| formula | symmetry | functional | result |
|---|---|---|---|
| TlVO₃ | P2₁/c | ML-r2SCAN meta-GGA | bulk modulus B 24.7 GPa |
| Sr₅P₂OSe | P2₁ | ML-r²SCAN+rVV10 | effective mass of electrons 0.33 m_e |